Machine-learning estimates for materials that may not exist

Ca3Ru gate on amorphous ZrO2 / ML-r2SCAN (remark: a learned potential made the glass; this method failed a lab check) / effective gate work function φm,eff: 3.55 eV
crystalline WZrN2 gate on amorphous HfSiO4, with 4.5 interfacial O atoms per nm² / ML-r2SCAN (remark: a learned potential made the glass; this method failed a lab check) / effective gate work function φm,eff: 4.71 eV
crystalline Ti3ZrN4 on amorphous HfO2 with 7 O/nm² between them / ML-r2SCAN (remark: a learned potential made the glass; this method failed a lab check) / effective gate work function φm,eff: 5.02 eV
CoY on amorphous HfO2 / ML-r2SCAN (remark: a learned potential made the glass; this method failed a lab check) / effective gate work function φm,eff: 3.30 eV
crystalline W3HfC4 gate on amorphous ZrO2, with 4.5 interfacial O atoms per nm² / ML-r2SCAN (remark: a learned potential made the glass; this method failed a lab check) / effective gate work function φm,eff: 3.95 eV
crystalline Ti3V gate on amorphous Al2O3 / ML-r2SCAN (remark: a learned potential made the glass; this method failed a lab check) / effective gate work function φm,eff: 3.67 eV
crystalline Ti3AlN4 on amorphous Al2O3 / ML-r2SCAN (remark: a learned potential made the glass; this method failed a lab check) / effective gate work function φm,eff: 3.26 eV
crystalline WZrN2 gate on amorphous SiO2 / ML-r2SCAN (remark: a learned potential made the glass; this method failed a lab check) / effective gate work function φm,eff: 4.40 eV
crystalline LuY on amorphous HfO2 / ML-r2SCAN (remark: a learned potential made the glass; this method failed a lab check) / effective gate work function φm,eff: 3.37 eV
Ta3Lu gate on amorphous ZrO2, with 7 interfacial O atoms per nm² / ML-r2SCAN (remark: a learned potential made the glass; this method failed a lab check) / effective gate work function φm,eff: 3.58 eV
crystalline NiW on amorphous HfO2 with 4.5 O/nm² between them / ML-r2SCAN (remark: a learned potential made the glass; this method failed a lab check) / effective gate work function φm,eff: 4.56 eV
Sr3Nb gate on amorphous HfO2 / ML-r2SCAN (remark: a learned potential made the glass; this method failed a lab check) / effective gate work function φm,eff: 3.23 eV
crystalline CaTa gate on amorphous ZrO2, with 4.5 interfacial O atoms per nm² / ML-r2SCAN (remark: a learned potential made the glass; this method failed a lab check) / effective gate work function φm,eff: 3.46 eV
Co3Os on amorphous HfO2 / ML-r2SCAN (remark: a learned potential made the glass; this method failed a lab check) / effective gate work function φm,eff: 4.32 eV
W3Pd on amorphous HfSiO4 / ML-r2SCAN (remark: a learned potential made the glass; this method failed a lab check) / effective gate work function φm,eff: 4.39 eV
AuY gate on amorphous HfO2 / ML-r2SCAN (remark: a learned potential made the glass; this method failed a lab check) / effective gate work function φm,eff: 3.38 eV
Ag3Ru gate on amorphous HfSiO4, with 4.5 interfacial O atoms per nm² / ML-r2SCAN (remark: a learned potential made the glass; this method failed a lab check) / effective gate work function φm,eff: 5.52 eV
largely disordered Ti3Pt gate on amorphous ZrO2 / ML-r2SCAN (remark: a learned potential made the glass; this method failed a lab check) / effective gate work function φm,eff: 3.69 eV
crystalline Mo3HfN4 on amorphous Al2O3 / ML-r2SCAN (remark: a learned potential made the glass; this method failed a lab check) / effective gate work function φm,eff: 3.45 eV
LuTi gate on amorphous ZrO2, with 4.5 interfacial O atoms per nm² / ML-r2SCAN (remark: a learned potential made the glass; this method failed a lab check) / effective gate work function φm,eff: 3.47 eV
LaIr on amorphous HfSiO4 / ML-r2SCAN (remark: a learned potential made the glass; this method failed a lab check) / effective gate work function φm,eff: 3.73 eV
crystalline Ta3Ru gate on amorphous HfO2 / ML-r2SCAN (remark: a learned potential made the glass; this method failed a lab check) / effective gate work function φm,eff: 3.85 eV
crystalline W3Ti gate on amorphous HfO2, with 7 interfacial O atoms per nm² / ML-r2SCAN (remark: a learned potential made the glass; this method failed a lab check) / effective gate work function φm,eff: 4.16 eV
BeZr gate on amorphous Al2O3 / ML-r2SCAN (remark: a learned potential made the glass; this method failed a lab check) / effective gate work function φm,eff: 3.64 eV